Estimates, from a fitted model

compound | ML-estimated CTE [10⁻⁶/K]
Si3IrO8 8.3
Ce0.96Er0.04O 11.9
O15P4Sr5 14.4
CaS2O6F2 22.7
Zn2GeS4 8.4
NdSr4B3O10 9.7
FeNbAs 9.6
MgSiNiO4 9.9